yttrium cobaltite (YCoO<sub>3</sub>) [Pnma], Co-on-Y antisite defect (CoY); ML-r2SCAN with HSE06 band edges (remark: further charges may be stable); transition level above valence band (0/-1) 2.02 eV
a-SiO<sub>2</sub>/a-HfO<sub>2</sub> interface with Na–Pm oxide interlayer (cation ratio 75:25); ML-r2SCAN (remark: a learned potential made the glass; this method failed a lab check; the HfO2 is largely crystalline); threshold shift -1.371 V
K<sub>6</sub>U<sub>5</sub>V<sub>2</sub>O<sub>23</sub> [P2<sub>1</sub>/c], (100)-oriented surface; ML-r2SCAN; surface energy 0.43 J/m2
melt-quenched amorphous Ge<sub>42</sub>Se<sub>25</sub>Te<sub>24</sub>S<sub>9</sub>; ML-r2SCAN+rVV10 (remark: a learned potential made the glass); Young's modulus 24.6 GPa
Ti<sub>0.7</sub>La<sub>0.3</sub>O<sub>1.59</sub>N<sub>0.18</sub> deposited on GaN; ML-r2SCAN with hybrid band edges (remark: a learned potential made the glass; this method failed a lab check); electron barrier 0.81 eV
AlGaN<sub>2</sub>(000-1) contacted by PdSn<sub>3</sub>; ML-r2SCAN with HSE06 band edges (remark: this method failed a lab check); electron barrier 2.35 eV
Ba<sub>2</sub>PtI<sub>2</sub> [R-3m]; ML-r2SCAN; formation energy -1.56 eV/atom
junction between La<sub>0.5</sub>Bi<sub>0.5</sub>Sc<sub>0.75</sub>In<sub>0.25</sub>O<sub>3</sub> and SrHf<sub>0.25</sub>Ge<sub>0.75</sub>O<sub>3</sub>, pseudomorphic on La<sub>0.5</sub>Y<sub>0.5</sub>ScO<sub>3</sub>(001); an ML model of a dielectric-dependent hybrid with spin–orbit coupling (remark: this method failed a lab check); electron barrier from the first layer into the second -0.53 eV
Cs<sub>3</sub>Pa<sub>3</sub>As<sub>2</sub>P<sub>4</sub> [Pnma]; ML-r2SCAN; shear modulus 19.5 GPa
NaNbW<sub>6</sub>S<sub>14</sub> [P-6]; ML-r2SCAN+rVV10; shear modulus 25.2 GPa
AlN(000-1) contacted by α-FeSi<sub>2</sub>; ML-r2SCAN with HSE06 band edges (remark: this method failed a lab check); electron barrier 1.00 eV
crystalline Ba3Mg on amorphous HfO2 with 2 O/nm² between them; ML-r2SCAN (remark: a learned potential made the glass); unrelaxed work of separation 2.67 J/m²